## magnesium beryllium tin phosphide (MgBeSn2P4) (I-4, no. 82), substitutional carbon on the phosphorus site (C_P)
ML-HSE06 results
remark: further charges may be stable
ε(0/-) − Ev: 0.13 eV